{"formula": "KBaIn3Se5", "sg": "P21", "xc": "ML-r²SCAN+rVV10", "effective hole mass [m_0]": 1.39}
{"formula": "Mg4 O5 Sn1", "sg": "#79", "xc": "ML-r²SCAN+rVV10", "electron band mass [m_0]": 0.55}
{"formula": "I3 O9 Yb1", "sg": "#187", "case": "(0001) surface plane", "xc": "ML-DFT (r2SCAN)", "ionization energy [eV]": 6.68}
{"formula": "interface of AlAs with Hg0.1875Zn0.375Cd0.125Mg0.3125S, coherently strained to (001)-oriented GaP", "xc": "ML-HSE06 + spin-orbit coupling", "remark": "this method failed a lab check", "conduction band offset ΔEc (positive if lower in AlAs) [eV]": -0.21}
{"formula": "amorphous Al50Sr34Si16 oxide", "xc": "ML-DFT (r2SCAN)", "remark": "a learned potential made the glass", "formation energy [eV/atom]": -3.18}
{"formula": "Cmc2_1 Ca3Ti2O7(100)/Fm-3m LaTe(100) interface", "xc": "ML-r²SCAN+rVV10", "remark": "this method failed a lab check", "interfacial work of separation [J/m2]": 1.04}
{"formula": "interface of β-(AlxGa1−x)2O3 (x = 0.75) with β-(LuxGa1−x)2O3 (x = 0.625), coherently strained to (−201)-oriented β-Al0.75In0.25GaO3", "xc": "an ML model of a dielectric-dependent hybrid + spin-orbit coupling", "remark": "this method failed a lab check", "valence band offset ΔEv (positive if lower in β-Lu1.25Ga0.75O3) [eV]": -0.81}
{"formula": "KReO4", "sg": "Cmmm", "xc": "ML-hybrid DFT (HSE06)", "high-frequency dielectric constant ε∞": 2.72}
{"formula": "interface of InxGa1−xAs (x = 0.4375) with InxAl1−xAs (x = 0.8125), coherently strained to (001)-oriented Hg0.625Mg0.375S", "xc": "ML-HSE06 + spin-orbit coupling", "remark": "this method failed a lab check", "conduction band offset ΔEc (positive if lower in In0.4375Ga0.5625As) [eV]": 0.04}
{"formula": "melt-quenched amorphous Si0.51Mg0.27P0.22O1.84", "xc": "ML-DFT (r2SCAN)", "remark": "a learned potential made the glass", "static relative permittivity": 5.13}
{"formula": "Ga1 Hf1 Pt1 Rh1", "sg": "#119", "xc": "ML-DFT (r2SCAN)", "plasma frequency ωp [eV]": 2.26}
{"formula": "Nd1 Rb1 Te2", "sg": "#166", "xc": "ML-r²SCANh", "high-frequency dielectric constant ε∞": 5.58}
{"formula": "Hf3 N6 Y2", "sg": "#12", "case": "(001) surface plane", "xc": "ML-r²SCAN+rVV10", "surface energy per unit area [J/m2]": 1.76}
{"formula": "La1 Te3 Y1", "sg": "#63", "case": "Y/La site exchange, charge: 0", "xc": "ML-r²SCAN+rVV10", "close anti-site pair energy [eV]": 0.72}
{"formula": "PtPO4·2H2O", "sg": "#14", "case": "(010) surface plane, from the bulk band edges", "xc": "ML-DFT (r2SCAN)", "ionization energy [eV]": 6.42}
{"formula": "Ce3Nd3Ga2GeC", "sg": "Pm-3m", "xc": "ML-DFT (r2SCAN)", "rigidity modulus [GPa]": 41.7}